Approximate values: calculated results with some random noise added.

Result for iron diffusing interstitially in tin(IV) oxide (SnO2) (P4_2/mnm, rutile, 3+ charge state, unpaired electrons: 5), approximate r2SCAN level, migration barrier height along [0 0 1]: about 0.5 eV.
What does approximate HSE06 give for the (+/2+) CTL above the VBM of Mg on C's site next to S on C's site in C (Fd-3m)? about 0.43 eV.
In approximate r2SCAN, the ΔE for impurity transfer (bulk Ge → bulk Si0.5Ge0.5) associated with interstitial lithium at the interface of Si0.5Ge0.5 grown on (001)-oriented germanium (1.55 × 10¹⁴ atoms per square centimeter) (remark: the alloy is an ordered stand-in) is about -0.21 eV.
Checked the approximate HSE06+SOC conduction band step from the first layer to the second layer for the AlAs/Al0.375Ga0.625As0.1875P0.8125 heterojunction grown on GaAs(001) and got -0.09 eV.
The short answer is that the approximate HSE06 energy of segregation from the germanium interior to the interface for As_Ge or As_Si at the Ge/Si0.25Ge0.75(001) heterointerface (1.59 × 10¹⁴ atoms per square centimeter) (remark: the alloy is an ordered stand-in) is 0.0 eV.
